ML-DFT-r2SCAN predicts that MnCu6Ga2 intermetallic (C2/m) has a ΔH_f of -0.1 eV per atom. ML-r2SCAN+rVV10 predicts that Sc2TeS2 (Fdd2) has a shear elastic modulus of 33 GPa. ML-DD-RSH-CAM with spin-orbit coupling gives Bi3O4At (P4/mmm) a predicted band gap of 1.1 eV. ML-DFT-HSE06 predicts that Li2Mg2S3O12 (Pbcn) has a clamped-ion dielectric permittivity ε(∞) of 2.3.